Estimated by a model fitted to DFT

{"compound": "Ta5Si3(110)/PdHg(101)", "method": "surrogate r2SCAN+rVV10", "work of separation [J/m²]": 3.21}
{"compound": "Ho(0001)/Li(111)", "method": "surrogate r2SCAN+rVV10", "work of separation [J/m²]": 1.55}
{"compound": "SrCuAs(11-20)/Ge2Sb2Te5(0001)", "method": "surrogate r2SCAN+rVV10", "work of separation [J/m²]": 0.67}
{"compound": "Pnnm CuSe2(010) on I-42d AgGaSe2(101)", "method": "surrogate r2SCAN+rVV10", "remark": "this method failed a lab check: work of separation", "work of separation [J/m²]": 0.35}
{"compound": "TiGa3(001)/TiRe(100)", "method": "surrogate r2SCAN+rVV10", "work of separation [J/m²]": 4.65}
{"compound": "Nb3Au(100)/BeSe(100)", "method": "surrogate r2SCAN+rVV10", "remark": "this method failed a lab check: work of separation", "work of separation [J/m²]": 2.42}
{"compound": "Fe(110) deposited on YOF(0001) (rhombohedral oxyfluoride structure)", "method": "surrogate r2SCAN+rVV10", "remark": "this method failed a lab check: a work of adhesion's change between two substrates", "work of separation [J/m²]": 0.63}
{"compound": "MoP(10-11)/TaRu(110)", "method": "surrogate r2SCAN+rVV10", "work of separation [J/m²]": 4.72}
{"compound": "V2AlC(0001)/V(100)", "method": "surrogate r2SCAN+rVV10", "work of separation [J/m²]": 4.59}
{"compound": "Bi4Se3(0001)/Ca3VN3(010)", "method": "surrogate r2SCAN+rVV10", "remark": "this method failed a lab check: work of separation", "work of separation [J/m²]": 0.74}
{"compound": "Fm-3m BaF2(110) on Fm-3m PbS(110)", "method": "surrogate r2SCAN+rVV10", "work of separation [J/m²]": 0.53}
{"compound": "Pt(001) deposited on Li3PO4(010) (lithiophosphate structure)", "method": "surrogate r2SCAN+rVV10", "remark": "this method failed a lab check: a work of adhesion's change between two substrates", "work of separation [J/m²]": 0.76}
{"compound": "ZrAl3(101)/In(110)", "method": "surrogate r2SCAN+rVV10", "work of separation [J/m²]": 1.98}
{"compound": "ZnGeP2(100)/Ge2ON2(110)", "method": "surrogate r2SCAN+rVV10", "work of separation [J/m²]": 1.89}
{"compound": "TaSb2(20-1)/Ni3Se2(10-11)", "method": "surrogate r2SCAN+rVV10", "work of separation [J/m²]": 0.94}
{"compound": "Ti2C(100)/VRh3(100)", "method": "surrogate r2SCAN+rVV10", "work of separation [J/m²]": 4.42}